The ML-estimated a-axis lattice constant characteristic of K3O7Si2Sm (P6_3/mcm, No. 193) is 12.3 ångströms.

The ML-estimated mean atomic volume of Yb2Pd12P7 is close to 14.79 Å^3.

Lab notebook, p. 12: Zn2GeK2O5, ML-estimated isotropic shear modulus = 27.0 GPa

We study Bi0.56Y0.44FeO3, whose ML-estimated energy gap is 1.5 eV.

# room-temperature ML-estimated highest phonon frequency for Mg0.9Cu0.1F2 (P4_2/mnm, No. 136)
value = '558 cm-1'

Short answer: ML-estimated Debye temperature of SrAgPd is 210 kelvins.

Nominal ML-estimated bandgap of Fe3Co4HO10: 1.0 eV

Product: CuCr1.88Sn0.12S4
ML-estimated heat conductivity: 3.34 W/(m K)